Neural-network predictions:

* amorphous Ta18.4Zr9.5Y2.8O69.3: ML-r2SCAN with HSE06's shift (remark: a learned potential made the glass; this method failed a lab check) estimated Tauc gap energy ET 4.8 eV
* amorphous Sn43In32Zn18Mg7 oxide: ML-r2SCAN with HSE06's shift (remark: a learned potential made the glass; this method failed a lab check) estimated Tauc gap energy ET 2.2 eV
* amorphous gallium-tellurium-sulfur (17 at.% Ga, 51 at.% Te and 32 at.% S): ML-r2SCAN with HSE06's shift (remark: a learned potential made the glass; this method failed a lab check) estimated Tauc gap energy ET 0.7 eV
* amorphous S95Ba5 oxide: ML-r2SCAN with HSE06's shift (remark: a learned potential made the glass; this method failed a lab check) estimated Tauc gap energy ET 6.2 eV
* SiTiPO$_{x}$ glass (Si:Ti:P = 79:11:10): ML-r2SCAN with HSE06's shift (remark: a learned potential made the glass; this method failed a lab check) estimated Tauc gap energy ET 5.0 eV
* amorphous La31.2Hf7.3O61.5: ML-r2SCAN with HSE06's shift (remark: a learned potential made the glass; this method failed a lab check) estimated Tauc gap energy ET 5.1 eV
* amorphous Al87Y13 oxide: ML-r2SCAN with HSE06's shift (remark: a learned potential made the glass; this method failed a lab check) estimated Tauc gap energy ET 5.8 eV
* amorphous Hf16.6Zr7.9Al7.3Ti2.8O65.5: ML-r2SCAN with HSE06's shift (remark: a learned potential made the glass; this method failed a lab check) estimated Tauc gap energy ET 4.5 eV
* amorphous Zr85W15 oxide: ML-r2SCAN with HSE06's shift (remark: a learned potential made the glass; this method failed a lab check) estimated Tauc gap energy ET 4.3 eV
* amorphous Ge24Si9.3O66.7: ML-r2SCAN with HSE06's shift (remark: a learned potential made the glass; this method failed a lab check) estimated Tauc gap energy ET 5.3 eV
* amorphous indium-germanium-tellurium-selenium (8 at.% In, 10 at.% Ge, 64 at.% Te and 18 at.% Se): ML-r2SCAN with HSE06's shift (remark: a learned potential made the glass; this method failed a lab check) estimated Tauc gap energy ET 0.7 eV
* amorphous Ga12.1In10.2Zn9.1W6.5O62: ML-r2SCAN with HSE06's shift (remark: a learned potential made the glass; this method failed a lab check) estimated Tauc gap energy ET 3.6 eV